Surrogate-model predictions

Task: estimate the ML-r²SCAN result for Ta migration by the interstitial mechanism in Al2O3 [R-3c] (corundum, charge 0).
Answer: migration barrier 2.27 eV

Q: What does ML-predicted r²SCAN give for P migration by the interstitial mechanism in Ge [Fd-3m] (diamond-cubic, charge -1)?
A: The migration barrier is 0.6 eV.

Q: What does estimated r²SCAN give for diffusion of interstitial Mg in 3C-SiC (q = +2)?
A: The migration barrier is 2.53 eV.

Q: What does ML-r²SCAN give for C migration by the interstitial mechanism in ZrO2 [P42/nmc] (tetragonal, charge +4)?
A: The migration barrier is 1.39 eV.

Task: estimate the estimated HSE06 result for diffusion of Hf-site Mn via Hf vacancies in monoclinic HfO₂ (q = -4).
Answer: migration barrier 2.8 eV

Q: What does estimated r²SCAN give for diffusion of interstitial Cl in rutile TiO₂ (q = +3)?
A: The migration barrier is 1.21 eV.

Task: estimate the surrogate r²SCAN result for Ni migration by the vacancy mechanism in Al [Fm-3m] (fcc, on Al's site, paired with a vacancy of Al).
Answer: migration barrier 1 eV

Task: estimate the ML-HSE06 result for diffusion of interstitial Cr in diamond-cubic C (q = +3).
Answer: migration barrier 2.34 eV

Q: What does ML-r²SCAN give for Y migration by the vacancy mechanism in Cu [Fm-3m] (fcc, on Cu's site, paired with a vacancy of Cu)?
A: The migration barrier is 0.99 eV.

Q: What does estimated r²SCAN give for diffusion of Si-site Pt via Si vacancies in fluorite-type NiSi₂?
A: The migration barrier is 1.9 eV.

Q: What does ML-estimated r²SCAN give for Mn migration by the interstitial mechanism in Si [Fd-3m] (diamond-cubic, charge +2)?
A: The migration barrier is 0.76 eV.

Task: estimate the ML-predicted r²SCAN result for diffusion of S-site Si via S vacancies in zinc-blende ZnS (q = +2).
Answer: migration barrier 1.73 eV

Task: estimate the surrogate HSE06 result for diffusion of Y-site W via Y vacancies in bixbyite Y₂O₃ (q = -2).
Answer: migration barrier 3.2 eV

Task: estimate the surrogate r²SCAN result for diffusion of interstitial Mo in zinc-blende InP (q = 0).
Answer: migration barrier 1.16 eV

Task: estimate the ML-estimated HSE06 result for diffusion of interstitial Pd in β-Ga₂O₃ (q = +4).
Answer: migration barrier 1.41 eV

Q: What does estimated r²SCAN give for diffusion of O-site N via O vacancies in wurtzite ZnO (q = +3)?
A: The migration barrier is 1.41 eV.

Q: What does estimated r²SCAN give for Au migration by the vacancy mechanism in Ag [Fm-3m] (fcc, on Ag's site, paired with a vacancy of Ag)?
A: The migration barrier is 0.82 eV.

Task: estimate the estimated HSE06 result for diffusion of Cd-site Be via Cd vacancies in zinc-blende CdTe (q = -2).
Answer: migration barrier 1.66 eV

Task: estimate the ML-r²SCAN result for diffusion of interstitial Cr in rutile GeO₂ (q = +4).
Answer: migration barrier 1.45 eV

Task: estimate the estimated HSE06 result for diffusion of interstitial Pd in wurtzite GaN (q = +1).
Answer: migration barrier 0.67 eV

Q: What does surrogate r²SCAN give for diffusion of O-site Cl via O vacancies in bixbyite Sc₂O₃ (q = +3)?
A: The migration barrier is 1.91 eV.

Task: estimate the estimated HSE06 result for diffusion of O-site Se via O vacancies in wurtzite BeO (q = 0).
Answer: migration barrier 5.15 eV

Q: What does ML-r²SCAN give for W migration by the interstitial mechanism in GaAs [F-43m] (zinc-blende, charge +1)?
A: The migration barrier is 1.18 eV.

Q: What does ML-estimated r²SCAN give for diffusion of interstitial Y in bulk 2H-WS₂ (q = +3)?
A: The migration barrier is 1.49 eV.